Machine-learning estimates, not calculations

formula; method; remark; work of separation [J/m²]
P63/mmc Be(10-10) on Fd-3m LiZn(110); surrogate r²SCAN+rVV10; -; 2.45
P6/mmm NbB2(10-11) deposited on P63/mmc Er(0001); surrogate r²SCAN+rVV10; -; 3.5
I-42d AgGaTe2(110) deposited on Immm Rb2PtS2(001); surrogate r²SCAN+rVV10; -; 0.32
P42/mnm MoO2(001) deposited on P-3m1 La2O2Se(0001); surrogate r²SCAN+rVV10; this method failed a lab check: work of separation; 1.43
Ir(111)/LiYF4(112) interface; surrogate r²SCAN+rVV10; this method failed a lab check: a work of adhesion's change between two substrates; 0.54
I4/mmm MoSi2(001) deposited on P63mc ZnO(10-10); surrogate r²SCAN+rVV10; this method failed a lab check: work of separation; 2.28
Pm-3m NbIr3(110) on F-43m CdTe(110); surrogate r²SCAN+rVV10; this method failed a lab check: work of separation; 2.23
R-3m CdCl2(0001) deposited on P-1 Bi4O7(010); surrogate r²SCAN+rVV10; -; 0.23
Fm-3m Rh2P(110) deposited on I-42d AgInSe2(101); surrogate r²SCAN+rVV10; this method failed a lab check: work of separation; 1.4
Pnma Ir2Si(100) on I4/mmm Sr3Ti2O7(001); surrogate r²SCAN+rVV10; this method failed a lab check: work of separation; 1.66
R-3c Cr2O3(01-12) on Pnma GdAlO3(100); surrogate r²SCAN+rVV10; -; 1.75
Fm-3m ZrC(100) on P42/mnm GeO2(100); surrogate r²SCAN+rVV10; this method failed a lab check: work of separation; 1.14
I4/mmm La2BiO2(101) deposited on Im-3m Nb(100); surrogate r²SCAN+rVV10; -; 2.32
I4/mcm TlInSe2(100) on I222 Ag2BaSnS4(100); surrogate r²SCAN+rVV10; -; 0.7
I4/mmm In(101) deposited on Pnma SrH2(011); surrogate r²SCAN+rVV10; this method failed a lab check: work of separation; 0.82
P-3m1 HfTe2(0001) deposited on P-3m1 BaMg2P2(0001); surrogate r²SCAN+rVV10; this method failed a lab check: work of separation; 0.47
Im-3m Mo(110) deposited on I41/a BaAu2O4(101); surrogate r²SCAN+rVV10; this method failed a lab check: work of separation; 2.12
Cmce BaB2Se6(001) on Fm-3m CeO2(110); surrogate r²SCAN+rVV10; -; 0.42
P-62m TaN(11-20) deposited on Pm-3m VRh3(110); surrogate r²SCAN+rVV10; -; 3.36
P63/mmc Zn(0001) deposited on P63mc CdS(10-10); surrogate r²SCAN+rVV10; this method failed a lab check: work of separation; 0.68
Fm-3m ThO2(111) deposited on F-43m AlP(111)A; surrogate r²SCAN+rVV10; -; 1.63
Ir(111) on N-ended TaN(0001) (tungsten carbide structure); surrogate r²SCAN+rVV10; this method has passed no lab check, and failed one on pairs that react; 2.52
P42/mnm CrO2(110) deposited on P-4m2 CdZnTe2(100) [zincblende (110)]; surrogate r²SCAN+rVV10; this method failed a lab check: work of separation; 1
P-43m Cu3NbSe4(110) deposited on Fd-3m Ge(110); surrogate r²SCAN+rVV10; -; 0.99
P42/nmc HfO2(100) deposited on P-3m1 La2O2Se(0001); surrogate r²SCAN+rVV10; -; 2.01
Ta(110)/MoB(112) interface; surrogate r²SCAN+rVV10; this method has passed no lab check, and failed one on pairs that react; 5.08
Cmcm CrB(010) on Fm-3m Co2MnSi(111); surrogate r²SCAN+rVV10; -; 5.22
Fm-3m Ag(100) deposited on P3121 GeO2(01-11); surrogate r²SCAN+rVV10; this method failed a lab check: work of separation; 1.76
I4/mmm TaNi2(112) deposited on Pm-3m CsBr(110); surrogate r²SCAN+rVV10; this method failed a lab check: work of separation; 0.84
Fm-3m NbN(100) on Fm-3m Ni(100); surrogate r²SCAN+rVV10; -; 2.88
R-3m Bi(0001) deposited on Pnma BeAl2O4(100); surrogate r²SCAN+rVV10; this method failed a lab check: work of separation; 0.64
Fm-3m Yb(111) deposited on P-3m1 MgBr2(0001); surrogate r²SCAN+rVV10; this method failed a lab check: work of separation; 0.36